ML-r²SCAN gives monoclinic MgZrSi11W [P2_1/m] an ε″ (interband, 3 eV) of 23.9. ML-r²SCAN+U gives triclinic Ca4Ni3Ge12Pb2I6O30 [P-1] a vibrational Helmholtz energy A_vib at 298 K of 26 meV/atom.